| compound | space group | functional | mean longitudinal polar phonon [meV] |
|---|---|---|---|
| Lu2Zr2O7 | C2/m | ML-DFT (r2SCAN) | 67.7 |
| Ba2CaB2As3P | P-3m1 | ML-DFT (r2SCAN) | 21.5 |
| Li2O2 | Pnma | ML-DFT (r2SCAN) | 73.1 |
| KC3O2N4H3 | P-1 | ML-r²SCAN+rVV10 and r²SCAN | 38.0 |
| CoZn2F12 | C2 | ML-r²SCAN+rVV10 and r²SCAN | 47.5 |
| CsRb2Cr6In9H18Se42 | P-1 | ML-DFT (r2SCAN) | 16.3 |
| HgZn4S5 | P3m1 | ML-DFT (r2SCAN) | 34.2 |
| Pb2TiO(SeO3)2BrF | P2_1 | ML-DFT (r2SCAN) | 38.7 |
| YNbO4 | I4_1/a | ML-DFT (r2SCAN) | 65.1 |
| YBS3 | P2_1/m | ML-r²SCAN+rVV10 and r²SCAN | 35.9 |
| MgSb2S4 | R-3m | ML-r²SCAN+rVV10 and r²SCAN | 29.8 |
| Be3ZnTe4 | P-43m | ML-r²SCAN+rVV10 and r²SCAN | 45.1 |
| K3NdGaP3O12 | Pm | ML-DFT (r2SCAN) | 48.6 |
| Ag5ScF8 | I-4 | ML-DFT (r2SCAN) | 31.9 |
| Sr6Mg2Si2B6O21 | C2 | ML-DFT (r2SCAN) | 58.5 |
| Ba2LaGaS5 | P-1 | ML-r²SCAN+rVV10 and r²SCAN | 30.2 |